Machine-learning estimates, not calculations

compound & symmetry & system & theory & remark & result \\
\hline
corundum (aluminium oxide) & - & Cd-for-Al substitution next to a vanadium interstitial defect & surrogate HSE06 hybrid DFT & - & binding energy (positive if they attract) (between neutral defects) 6.07 eV \\
ZnO & - & substitutional Fe on the Zn sublattice diffusing with a Zn vacancy with charge -3, wurtzite & ML-estimated r2SCAN & - & hopping barrier for long-range diffusion 0.99 eV \\
monoclinic Ga2O3 & - & Hf_Ga-W_Ga complex & ML-predicted HSE06 & - & reaction energy gain for Hf_Ga(+1) + W_Ga(+1) → Hf_Ga–W_Ga(+2) -0.31 eV \\
zircon, ZrSiO4 & - & complex of C at a Si site and substitutional Cu on the Zr sublattice & surrogate HSE06 & shallow levels aren't counted & -2/-3 transition level relative to the CBM (downward) 2.94 eV \\
GaN & P63mc & As on Ga moving with a neighbouring V_Ga, q = -1, wurtzite & ML-estimated HSE06 & - & migration barrier 3.05 eV \\
MgO & Fm-3m & aluminum substituting for magnesium beside silver in place of one magnesium atom & ML-estimated HSE06 & - & binding energy (positive if they attract) (Fermi level at the valence band's top) -0.25 eV \\
α-quartz SiO2 & - & Cu substituting for Si with Ge on the Si sublattice as its nearest neighbour & ML-estimated HSE06 & - & pair binding energy at total charge 0 0.26 eV \\
monoclinic ZrO2 & - & As_int in the +1 charge state & surrogate HSE06 & - & migration enthalpy 2.53 eV \\
InGaZnO4 & P2/m & Li on Zn's site next to Sc on Zn's site, an ordered alloy & estimated HSE06 & - & binding energy (positive if they attract) (Fermi level at the valence band's top) -0.06 eV \\
h-BN & P63/mmc & Be_B-Mn_i complex & ML-predicted HSE06 & - & stabilization energy of the pair in Be_B(-1) + Mn_i(0) → Be_B–Mn_i(-1) 0.78 eV \\
YF3 & - & Sn(i) in charge state +2, orthorhombic & surrogate r2SCAN & - & migration barrier 1.45 eV \\
c-BAs & - & F-on-As substitution and K at a site normally held by B side by side & estimated HSE06 & shallow levels aren't counted & E_C − ε(0/-1) 0.6 eV \\
Hf0.5Zr0.5O2 in hafnia's polar orthorhombic form, with Hf and Zr in alternate (001) planes & - & first-neighbour pair formed by Be substituting for Zr and the Ag-on-Zr substitution & ML-predicted HSE06 & shallow levels aren't counted & thermodynamic charge transition level (-2/-3) from the valence band 1.71 eV \\
beta-Si3N4 & P63/m & P_Si-Zn_Si pair & estimated HSE06 & - & binding energy for P_Si(-1) + Zn_Si(-2) → P_Si–Zn_Si(-3) -0.49 eV \\
baddeleyite-type HfO2 & - & As_O-P_Hf pair & ML-estimated HSE06 & - & energy gain upon As_O(+5) + P_Hf(+1) → As_O–P_Hf(+6) 1.13 eV \\
rutile GeO2 & - & Cl on O's site next to a vacancy of O & estimated HSE06 & - & complex binding energy for total charge +3 -0.3 eV \\
bixbyite In2O3 & Ia-3 & Ca on In's site next to interstitial Be & ML-HSE06 & - & stabilization energy of the pair in Ca_In(-1) + Be_i(+2) → Ca_In–Be_i(+1) 1.25 eV \\
SiC & P63mc & interstitial Cr diffusion, 4H, charge +3 & ML-r2SCAN & - & kinetic barrier to long-range diffusion 2.84 eV \\
zinc-blende ZnSe & - & vacancy-assisted Ta on Zn sites (with V_Zn) with charge -2 & ML-predicted HSE06 & - & migration barrier 1.64 eV \\
rutile SnO2 & - & Zr on Sn's site next to interstitial C & estimated HSE06 & - & binding energy (positive if they attract) (between neutral defects) 0.49 eV \\
diamond (C) & - & one Ti atom in place of a host C atom and substitutional Ge on the C site on neighbouring sites & surrogate HSE06 & - & binding energy with the Fermi level at mid-gap -1.75 eV \\
anatase TiO2 & - & Ga on the Ti sublattice paired with Si on the Ti sublattice at nearest-neighbour distance & estimated HSE06 & - & binding energy of the pair in charge state 0 0.32 eV \\
cubic Sc2O3 & Ia-3 & substitutional Al on the Sc site as a nearest neighbour of C at a site normally held by O & ML-estimated HSE06 & shallow levels aren't counted & location of ε(-1/-2) above the valence band edge 3.63 eV \\
orthorhombic Si2N2O & - & I atom occupying an O site paired with an O atom occupying a N site & estimated HSE06 & - & defect-pair binding energy for I_O(+1) + O_N(-1) → I_O–O_N(0) 1.86 eV \\